Surrogate-model predictions

| formula | method | remark | result |
|---|---|---|---|
| Zr3Te(100) grown on LiH(100) | ML-predicted r²SCAN+rVV10 | this method failed a lab check: work of separation | work of interfacial separation 0.82 J/m^2 |
| BaSiN2(010) grown on NaI(110) | ML-predicted r²SCAN+rVV10 | - | work of interfacial separation 0.37 J/m^2 |
| Al(001) on CaZrO3(001) (orthorhombic perovskite structure) | ML-predicted r²SCAN+rVV10 | this method failed a lab check: a work of adhesion's change between two substrates | work of separation (WoS) 1.37 J/m^2 |
| Dy2O2Te(102) grown on hexagonal CdSe(11-20) | ML-predicted r²SCAN+rVV10 | - | work of interfacial separation 0.47 J/m^2 |
| LaMg2(100) grown on TiGe2(010) | ML-predicted r²SCAN+rVV10 | - | work of interfacial separation 2.24 J/m^2 |
| Pd2B(010) grown on Co2AlSi2(0001) | ML-predicted r²SCAN+rVV10 | - | work of interfacial separation 2.57 J/m^2 |
| TiSe2(0001) grown on RbLaSe2(11-20) | ML-predicted r²SCAN+rVV10 | this method failed a lab check: work of separation | work of interfacial separation 0.43 J/m^2 |
| Fm-3m LaH2(110) on Im-3m Cr(100) | ML-predicted r²SCAN+rVV10 | - | work of interfacial separation 1.41 J/m^2 |
| Na(110) on TaN(10−11) (ε-TaN structure) | ML-predicted r²SCAN+rVV10 | this method has passed no lab check, and failed one on pairs that react | work of separation (WoS) 1.42 J/m^2 |
| Te(10-10) grown on Cu3VS4(110) | ML-predicted r²SCAN+rVV10 | - | work of interfacial separation 0.65 J/m^2 |
| InP(110) grown on Rb2O(110) | ML-predicted r²SCAN+rVV10 | - | work of interfacial separation 0.96 J/m^2 |
| P63/mmc MnTe(0001) on I41/amd LuVO4(100) | ML-predicted r²SCAN+rVV10 | - | work of interfacial separation 0.32 J/m^2 |